Properties predicted by machine learning for materials that may not exist (not simulated directly).

When amorphous Sb23Te64Se13 is calculated with an ML model of a learned potential, the density ρ is 5.87 g/cc. We ran an ML model of a learned potential on amorphous As61Ti21Ta18 oxynitride with 35% N and found that its density ρ is 4.94 g/cc. When a-Ga0.15As0.16Se0.69 is calculated with an ML model of a learned potential, the density ρ is 4.37 g/cc. We ran an ML model of a learned potential on amorphous Al67Se33 oxide and found that its density ρ is 3.30 g/cc. We ran an ML model of a learned potential on a-Ge0.05As0.03Sb0.05Te0.87 and found that its density ρ is 5.79 g/cc. When amorphous silicon aluminum oxynitride (Al/(Si+Al) = 0.41, N/(N+O) = 0.2) is calculated with an ML model of a learned potential, the density ρ is 2.63 g/cc. When a-Si0.35Y0.33Ta0.32O1.995 is calculated with an ML model of a learned potential, the density ρ is 5.10 g/cc. When a-Si0.08As0.36Te0.31Se0.25 is calculated with an ML model of a learned potential, the density ρ is 4.57 g/cc. We ran an ML model of a learned potential on amorphous Sb59Sr41 oxynitride with 17% N and found that its density ρ is 4.66 g/cc. We ran an ML model of a learned potential on a-Ge0.56S0.44 and found that its density ρ is 3.74 g/cc. We ran an ML model of a learned potential on amorphous strontium silicon oxynitride (Si/(Sr+Si) = 0.28, N/(N+O) = 0.05) and found that its density ρ is 4.06 g/cc. We ran an ML model of a learned potential on amorphous silicon aluminum oxynitride (Al/(Si+Al) = 0.45, N/(N+O) = 0.07) and found that its density ρ is 2.53 g/cc. We ran an ML model of a learned potential on a-Ti0.84Si0.16O2 and found that its density ρ is 3.92 g/cc. When a-Al0.49Y0.28Si0.23O1.615 is calculated with an ML model of a learned potential, the density ρ is 3.48 g/cc. We ran an ML model of a learned potential on amorphous silicon tantalum oxynitride (Ta/(Si+Ta) = 0.06, N/(N+O) = 0.05) and found that its density ρ is 2.55 g/cc. When a-Ga0.08Si0.06As0.43Se0.43 is calculated with an ML model of a learned potential, the density ρ is 4.25 g/cc.